Estimates for ideal, clean interfaces

Calculations on cubic SrHg(100) on cubic Co₂MnSi(211) with ML-predicted r2SCAN+rVV10 yield an interfacial work of separation of 2.4 J m-2.
With ML-predicted r2SCAN+rVV10, we obtain for TaN(101̄0) (P6̄m2) on orthorhombic Ca₂Ge(001) (remark: this method failed a lab check: work of separation) an interfacial work of separation of 1.4 J m-2.